ML estimates for possibly hypothetical materials:

| compound | symmetry | method | E_f [eV/atom] |
|---|---|---|---|
| Sb₃Xe₂I₆F₂₁ | Pc, #7 | ML-r²SCAN+rVV10 | -1.71 |